Estimated by a model fitted to DFT

Calculations on diffusion of interstitial boron in magnesium oxide (singly positive) with ML-HSE06 yield a migration barrier of 2.13 eV. Calculations on I migration by the interstitial mechanism in InGaAs2 (P-4m2) (ordered zinc-blende, charge +1) with estimated r2SCAN yield a migration barrier of 0.82 eV. With estimated r2SCAN, we obtain for diffusion of interstitial carbon in α-quartz germanium dioxide (P3$_{1}$21) (net charge 0) a migration barrier of 2.38 eV. Calculations on migration of the $\mathrm{Se_{O}}$–$\mathrm{V_{O}}$ pair in corundum alumina (R$\bar{3}$c) (doubly positive) with ML-r2SCAN yield a migration barrier of 2.63 eV. With ML-r2SCAN, we obtain for diffusion of interstitial gold in zinc telluride (singly negative) a migration barrier of 0.7 eV. With estimated r2SCAN, we obtain for diffusion of interstitial bromine in bixbyite scandium oxide (Ia$\bar{3}$) (singly negative) a migration barrier of 1.6 eV. Calculations on Fe migration by the interstitial mechanism in GaN (P63mc) (wurtzite, charge +3) with ML-predicted r2SCAN yield a migration barrier of 1.55 eV. With ML-estimated r2SCAN, we obtain for Pd migration by the interstitial mechanism in YOF (R-3m) (rhombohedral, charge +1) a migration barrier of 1.08 eV. Calculations on migration of the $\mathrm{S_{O}}$–$\mathrm{V_{O}}$ pair in tetragonal zirconia (P4$_{2}$/nmc) (doubly positive) with ML-estimated r2SCAN yield a migration barrier of 1.55 eV. Calculations on diffusion of interstitial bismuth in tetragonal tin monoxide (P4/nmm) (net charge +5) with ML-predicted r2SCAN yield a migration barrier of 1.49 eV. With ML-estimated r2SCAN, we obtain for diffusion of interstitial niobium in tetragonal strontium titanate (I4/mcm) (net charge +5) a migration barrier of 3.17 eV. With surrogate r2SCAN, we obtain for diffusion of interstitial silicon in zinc-blende boron arsenide (F$\bar{4}$3m) (doubly negative) a migration barrier of 1.47 eV. With ML-r2SCAN, we obtain for diffusion of interstitial germanium in cuprite cuprous oxide (Pn$\bar{3}$m) (net charge 0) a migration barrier of 0.56 eV. With ML-predicted r2SCAN, we obtain for diffusion of interstitial nitrogen in rutile tin dioxide (P4$_{2}$/mnm) (singly negative) a migration barrier of 1.54 eV. With surrogate r2SCAN, we obtain for diffusion of interstitial molybdenum in zinc selenide (singly positive) a migration barrier of 0.88 eV. With ML-HSE06, we obtain for B migration by the interstitial mechanism in In2O3 (Ia-3) (bixbyite, charge -1) a migration barrier of 1.79 eV.